Within ML-r²SCAN, Co9VAg2 (P4/mmm, no. 123) is found to have a plasma frequency of 4.25 eV.